Estimates from a network trained on simulations (not first-principles results)

| Crystal | Space group | Functional | Maximum piezoelectric coupling k² for the thickness mode [%] |
|---|---|---|---|
| Al$_{2}$PoSe$_{5}$ | #1 | ML-r²SCAN+rVV10 and r²SCAN | 6.61 |
| AgBS$_{4}$Zn$_{2}$ | #121 | ML-DFT-r2SCAN | 0.24 |
| O$_{6}$PdSrTe | #149 | ML-DFT-r2SCAN | 0.46 |
| Mg$_{2}$Se$_{4}$Ti | #91 | ML-DFT-r2SCAN | 0.01 |
| BaCe2Co3NO3F14 | P21 | ML-r²SCAN+U and HSE06 | 1.42 |
| Fe$_{3}$O$_{14}$Si$_{7}$ | #9 | ML-r²SCAN+U and HSE06 | 0.76 |
| Ba2ZnP2 | Cmc21 | ML-DFT-r2SCAN | 3.73 |
| LiNbO$_{4}$Rb$_{2}$ | #36 | ML-DFT-r2SCAN | 1.04 |
| BaCu$_{2}$S$_{3}$SnTe | #1 | ML-r²SCAN+rVV10 and r²SCAN | 3.99 |
| Cd2HfO4 | P4122 | ML-DFT-r2SCAN | 0.00 |
| BGa$_{7}$S$_{12}$ | #9 | ML-DFT-r2SCAN | 0.59 |
| F$_{2}$Na$_{5}$S$_{4}$V | #38 | ML-DFT-r2SCAN | 2.40 |